According to ML-r2SCAN, orthorhombic SrMg2Ga [#63] has a plasma frequency of 3.56 eV.
According to ML-r2SCAN, orthorhombic Mg2IrAs2 [#71] has a plasma frequency of 4.34 eV.